Predictions of a model fitted to DFT for materials that may not exist:

We ran ML-DFT (r2SCAN) on melt-quenched amorphous Si0.69P0.17Ti0.08Zr0.06Ox (remark: a learned potential made the glass) and found that its low-frequency dielectric constant is 4.87.
When melt-quenched amorphous ZnGeWOx (Zn:Ge:W = 83:10:7) is calculated with ML-DFT (r2SCAN) (remark: a learned potential made the glass), the low-frequency dielectric constant is 13.1.
When melt-quenched amorphous SnLaGaOx (Sn:La:Ga = 81:12:7) is calculated with ML-DFT (r2SCAN) (remark: a learned potential made the glass), the low-frequency dielectric constant is 15.4.
We ran ML-DFT (r2SCAN) on amorphous Pb36Si16Te48 (remark: a learned potential made the glass) and found that its low-frequency dielectric constant is 25.7.
We ran ML-DFT (r2SCAN) on melt-quenched amorphous Zr0.49Hf0.41Na0.1Ox (remark: a learned potential made the glass) and found that its low-frequency dielectric constant is 20.5.
We ran ML-DFT (r2SCAN) on amorphous Si57Ga32Zn11 oxide (remark: a learned potential made the glass) and found that its low-frequency dielectric constant is 6.20.
We ran ML-DFT (r2SCAN) on melt-quenched amorphous Si0.42Al0.39Hf0.19Ox (remark: a learned potential made the glass) and found that its low-frequency dielectric constant is 7.45.
We ran ML-DFT (r2SCAN) on amorphous Y60Hf40 oxynitride with 12% N (remark: a learned potential made the glass) and found that its low-frequency dielectric constant is 19.9.
We ran ML-DFT (r2SCAN) on melt-quenched amorphous Ag–Sb–Se (61 at.% Ag, 24 at.% Sb and 15 at.% Se) (remark: a learned potential made the glass) and found that its low-frequency dielectric constant is 25.7.
We ran ML-DFT (r2SCAN) on melt-quenched amorphous gallium indium tin oxide (Ga0.76In0.13Sn0.11O1.555) (remark: a learned potential made the glass) and found that its low-frequency dielectric constant is 12.4.
When amorphous Sb59Sn19Si12Ga10 oxide is calculated with ML-DFT (r2SCAN) (remark: a learned potential made the glass), the low-frequency dielectric constant is 12.7.
When melt-quenched amorphous In0.61Ge0.33Sn0.06Ox is calculated with ML-DFT (r2SCAN) (remark: a learned potential made the glass), the low-frequency dielectric constant is 13.5.
When melt-quenched amorphous Hf0.71P0.19W0.1Ox is calculated with ML-DFT (r2SCAN) (remark: a learned potential made the glass), the low-frequency dielectric constant is 13.2.
We ran ML-DFT (r2SCAN) on amorphous Si72La22Al6 oxynitride with 35% N (remark: a learned potential made the glass) and found that its low-frequency dielectric constant is 10.6.
When melt-quenched amorphous Sn0.46Ba0.28Zn0.26Ox is calculated with ML-DFT (r2SCAN) (remark: a learned potential made the glass), the low-frequency dielectric constant is 13.8.
When melt-quenched amorphous P0.37Al0.34W0.29Ox is calculated with ML-DFT (r2SCAN) (remark: a learned potential made the glass), the low-frequency dielectric constant is 5.95.